Machine-learning estimates, not calculations

C (Fd-3m, no. 227), pair made of cobalt in an interstitial position and substitutional tin | ML-hybrid DFT (HSE06) | binding energy for EF at the CBM (isolated defects minus complex) 1.23 eV
tetragonal rutile SnO2, pair made of a vacant tin site and magnesium replacing tin | surrogate hybrid DFT (HSE06) | binding energy for (Mg_Sn–Va_Sn)′′′ from Mg_Sn′′ + Va_Sn′ (isolated defects minus complex) 0.13 eV
θ-Al2O3 (C2/m), Cd on Al's site next to N on O's site | ML-hybrid DFT (HSE06) | binding energy for (Cd_Al–N_O)′′ from Cd_Al′ + N_O′ (isolated defects minus complex) -0.8 eV
β-SiC, pair made of sulfur replacing carbon and chlorine replacing carbon | ML-estimated hybrid DFT (HSE06) | binding energy for (Cl_C–S_C)••••• from Cl_C••• + S_C•• (isolated defects minus complex) -2.46 eV
monoclinic HfO2 (P21/c), Nb on Hf's site next to interstitial Cu | ML-predicted hybrid DFT (HSE06) | binding energy for (Nb_Hf–Cu_i)′′ from Nb_Hf′ + Cu_i′ (isolated defects minus complex) 0.2 eV
sinoite (Si2N2O), pair made of a vacant silicon site and tellurium replacing oxygen | surrogate hybrid DFT (HSE06) | binding energy for (Te_O–Va_Si)• from Te_O• + Va_Si× (isolated defects minus complex) 7.39 eV
low quartz (SiO2), pair made of an oxygen self-interstitial and fluorine replacing oxygen | surrogate hybrid DFT (HSE06) | binding energy for neutral defects (isolated defects minus complex) 4.67 eV
bixbyite In2O3 (Ia-3, no. 206), pair made of an oxygen self-interstitial and chromium in an interstitial position | estimated hybrid DFT (HSE06) | binding energy for (Cr_i–O_i)••• from Cr_i••• + O_i× (isolated defects minus complex) 0.49 eV
ZnGaInO4 (P2/m, no. 10), pair made of tantalum replacing gallium and hafnium replacing indium, an ordered alloy | estimated hybrid DFT (HSE06) | binding energy for (Hf_In–Ta_Ga)••• from Hf_In• + Ta_Ga•• (isolated defects minus complex) -0.3 eV
diamond cubic Si (Fd-3m), Pd on Si's site next to interstitial Ni | surrogate hybrid DFT (HSE06) | binding energy for (Pd_Si–Ni_i)• from Pd_Si• + Ni_i× (isolated defects minus complex) 0.41 eV
beta-Ga2O3 (C2/m, no. 12), pair made of silicon replacing gallium and calcium replacing gallium | ML-predicted hybrid DFT (HSE06) | binding energy for (Ca_Ga–Si_Ga)× from Ca_Ga′ + Si_Ga• (isolated defects minus complex) 0.56 eV
monoclinic ZrO2, pair made of a vacant zirconium site and phosphorus replacing oxygen | ML-estimated hybrid DFT (HSE06) | binding energy for (P_O–Va_Zr)′′′ from P_O• + Va_Zr′′′′ (isolated defects minus complex) 2.76 eV
zincblende Si0.5Ge0.5, pair made of oxygen in an interstitial position and sulfur replacing germanium, an ordered alloy | ML-predicted hybrid DFT (HSE06) | binding energy for (S_Ge–O_i)•• from S_Ge•• + O_i× (isolated defects minus complex) 0.38 eV
ordered Hf0.5Zr0.5O2 (Pc, no. 7), pair made of a hafnium-on-oxygen antisite defect and fluorine replacing oxygen, an ordered alloy | ML-predicted hybrid DFT (HSE06) | binding energy for (F_O–Hf_O)• from F_O• + Hf_O× (isolated defects minus complex) 0.41 eV
zincblende InP, pair made of cobalt in an interstitial position and arsenic replacing indium | estimated hybrid DFT (HSE06) | binding energy for (As_In–Co_i)•• from As_In• + Co_i• (isolated defects minus complex) -0.02 eV
zincblende AlAs (F-43m, no. 216), pair made of sodium in an interstitial position and beryllium in an interstitial position | estimated hybrid DFT (HSE06) | binding energy for EF at the VBM (isolated defects minus complex) -0.67 eV
wurtzite AlN (P63mc), Mn on Al's site next to interstitial vanadium (V, which isn't a vacancy) | ML-hybrid DFT (HSE06) | binding energy for neutral defects (isolated defects minus complex) 3.41 eV
ZrSiO4 (I41/amd), Ba on Zr's site next to a vacancy of O | ML-predicted hybrid DFT (HSE06) | binding energy for neutral defects (isolated defects minus complex) 6.51 eV
diamond-cubic Ge (Fd-3m), S on Ge's site next to interstitial O | estimated hybrid DFT (HSE06) | binding energy for (S_Ge–O_i)• from S_Ge• + O_i× (isolated defects minus complex) 0.47 eV
HfSiO4 (I4_1/amd, no. 141), pair made of strontium replacing silicon and fluorine replacing oxygen | ML-hybrid DFT (HSE06) | binding energy for (F_O–Sr_Si)•• from F_O• + Sr_Si• (isolated defects minus complex) 1.17 eV
3C-GaP, pair made of tellurium replacing phosphorus and carbon replacing phosphorus | ML-hybrid DFT (HSE06) | binding energy for (C_P–Te_P)× from C_P′ + Te_P• (isolated defects minus complex) 0.46 eV
rutile GeO2 (P42/mnm), Sn on Ge's site next to Sn on Ge's site | ML-estimated hybrid DFT (HSE06) | binding energy for neutral defects (isolated defects minus complex) -0.11 eV
hexagonal La2O3 (P-3m1, no. 164), pair made of lithium in an interstitial position and fluorine in an interstitial position | surrogate hybrid DFT (HSE06) | binding energy for (F_i–Li_i)′′ from F_i′ + Li_i′ (isolated defects minus complex) 0.19 eV
zinc-blende ZnS (F-43m), Ta on Zn's site next to a vacancy of S | ML-predicted hybrid DFT (HSE06) | binding energy for (Ta_Zn–Va_S)′ from Ta_Zn′ + Va_S× (isolated defects minus complex) 1.82 eV
2H-MoS2 (P6_3/mmc, no. 194), pair made of zirconium replacing molybdenum and lutetium replacing molybdenum | ML-hybrid DFT (HSE06) | binding energy for (Lu_Mo–Zr_Mo)′′ from Lu_Mo′ + Zr_Mo′′ + h⁺ (isolated defects minus complex) -0.23 eV
wurtzite GaN (P6_3mc, no. 186), pair made of carbon in an interstitial position and silicon replacing gallium | surrogate hybrid DFT (HSE06) | binding energy for (Si_Ga–C_i)•• from Si_Ga• + C_i• (isolated defects minus complex) -0.35 eV
rhombohedral perovskite AlLaO3, pair made of vanadium in an interstitial position and niobium replacing aluminum | surrogate hybrid DFT (HSE06) | binding energy for (Nb_Al–vanadium_i)•••••• from Nb_Al•• + vanadium_i•••• (isolated defects minus complex) -1.09 eV
Cu2O (Pn-3m, no. 224), pair made of chlorine replacing oxygen and beryllium replacing copper | ML-predicted hybrid DFT (HSE06) | binding energy for neutral defects (isolated defects minus complex) 1.64 eV
β-Si3N4 (P6_3/m, no. 176), pair made of lanthanum replacing silicon and boron replacing silicon | ML-predicted hybrid DFT (HSE06) | binding energy for EF at the VBM (isolated defects minus complex) 1.51 eV
α-SnO (P4/nmm), Cl on O's site next to Ga on Sn's site | ML-estimated hybrid DFT (HSE06) | binding energy for EF at the CBM (isolated defects minus complex) 0.57 eV